formula & space group & case & functional & ionization potential [eV] \\
\hline
ScAlTe3 & Cmc21 & (010) surface, from the bulk band edges & ML-r2SCAN+rVV10 & 5.4 \\
Li2Si2O5 & Pbcm & (011) surface, from the bulk band edges & ML-DFT-r2SCAN & 7.3 \\
ZrSe3 & Cmcm & (061) surface, from the bulk band edges & ML-r2SCAN+rVV10 & 5.4 \\
ZrSnS4 & C2/m & (110) surface, from the bulk band edges & ML-r2SCAN+rVV10 & 6.4 \\